Estimates from a network trained on simulations for materials that may not exist (not calculations).

an ML model of a dielectric-dependent hybrid with spin–orbit coupling run on Ba0.5Ca0.5ZrS3–NaSbO3 heterointerface (substrate: NaNbO3(001)) (remark: this method failed a lab check) finished: hole barrier from the first layer into the second = 0.7 eV
ML-DFT-r2SCAN run on ScNbIr2Sn2 in No. 31 finished: hole mass = 1.0 m_e
ML-DFT-HSE06 run on amorphous As21Sb44Ge9Se26 (remark: a learned potential made the glass) finished: estimated gap without tail states = 1.4 eV
ML-DFT-r2SCAN run on Li2MgGeO4 in No. 9, evaluated at temperature T = 300 K finished: isotopically pure lattice thermal conductivity = 15 W/(m K)
ML-HSE06 with spin–orbit coupling run on Hg0.25Mg0.75S0.4375Se0.5625–InP0.6875As0.3125 heterointerface (substrate: GaAs0.75P0.25(110)) (remark: this method failed a lab check) finished: hole barrier from the first layer into the second = -1.3 eV
ML-r2SCAN+rVV10 run on Na4CdO3 in No. 9 finished: mean electron mass = 0.4 electron masses
ML-DFT-r2SCAN run on ScAg on SiGe(110) finished: interface energy = -0.6 J/m²
ML-DFT-r2SCAN run on PdAuAl2 in No. 225, (110)-oriented surface finished: surface energy = 1.0 J/m²
ML-DFT-r2SCAN run on Al5As2PSe3 in Pmm2, (102) surface finished: ionization potential = 5.8 eV
ML-r2SCAN+rVV10 run on ZnAlAsO in Cc, temperature: 300 finished: mean lattice thermal conductivity with one isotope of each element at 300 K by the Boltzmann equation in r2SCAN = 8 W/(m K)
ML-DFT-r2SCAN run on FeSb on amorphous Al2O3 (remark: a learned potential made the glass) finished: unrelaxed work of separation = 0.2 J/m²
ML-DFT-HSE06 run on amorphous Si16Se51Te33 (remark: a learned potential made the glass) finished: estimated gap without tail states = 1.8 eV
ML-r2SCAN+rVV10 and HSE06 run on UO2Cl in Cmcm finished: electronic permittivity = 4.2
ML-r2SCAN+rVV10 run on K (110) in contact with HfN (110) (remark: this method failed a lab check) finished: work of separation = 1.2 J/m²
ML-r2SCAN with HSE06 band edges run on YB12/Cd2SeTe (110) interface (remark: this method failed a lab check) finished: electron barrier = -0.2 eV
ML-DFT-r2SCAN run on Tc3Sc/a-ZrO2 stack (remark: a learned potential made the glass; this method failed a lab check) finished: effective work function = 3.8 eV